Al3CuP2Se2 (P-4m2), zinc on the copper site by ML-HSE06 (remark: further charges may be stable) → transition level above valence band (+1/0) 1.91 eV